Predictions of a model fitted to DFT for possibly hypothetical materials (not simulated directly):

At the ML-r2SCAN level, Mn6CuPd2 (P6/mmm) shows an imaginary part of the interband dielectric function at 1 eV of 30.0.
According to ML-r2SCAN, SrCaInSn2 (I-4m2) has an imaginary part of the interband dielectric function at 1 eV of 14.2.
At the ML-r2SCAN level, InRh2Mg2 (Immm) shows an imaginary part of the interband dielectric function at 1 eV of 21.0.
According to ML-r2SCAN, Ni3IrSc3Si2 (P-62m) has an imaginary part of the interband dielectric function at 1 eV of 27.6.
At the ML-r2SCAN level, NiThC2 (Amm2) shows an imaginary part of the interband dielectric function at 1 eV of 10.3.
At the ML-r2SCAN level, Ni3Ga3Mn2Mg4 (I4mm) shows an imaginary part of the interband dielectric function at 1 eV of 31.6.
According to ML-r2SCAN, AgMnZr3Li (P31m) has an imaginary part of the interband dielectric function at 1 eV of 43.7.
At the ML-r2SCAN level, AlSn2Mg3Y3 (P-62m) shows an imaginary part of the interband dielectric function at 1 eV of 22.9.
According to ML-r2SCAN, Mo2MgCN2 (P6_3/mmc) has an imaginary part of the interband dielectric function at 1 eV of 2.48.
According to ML-r2SCAN, Sc2Al5InGePt4 (C2) has an imaginary part of the interband dielectric function at 1 eV of 33.6.
According to ML-r2SCAN, Cu3HfPd3 (Cmcm) has an imaginary part of the interband dielectric function at 1 eV of 31.1.
According to ML-r2SCAN, Ga2ZnTi6 (P-62m) has an imaginary part of the interband dielectric function at 1 eV of 30.8.